Neural-network predictions for known or invented materials.

Crystal  Space group  Method  Result
IrAu$_{4}$Si$_{3}$  #229  ML-DFT (r2SCAN)  lead of parallel spins over the best other order 0 meV per magnetic atom
Sr3CeInGaNi9  R3m  ML-DFT (r2SCAN)  cohesive energy with spin-orbit coupling 3.91 eV/atom